## LiBi4Nb3O14 (C2/c)
ML-r2SCAN results
shear modulus: 53 GPa

## orthorhombic MgSiN2 (#33), Mg_i migration, ion charge: 2, path: the easiest
ML-r²SCAN on a learned potential's paths results
migration barrier: 0.5 eV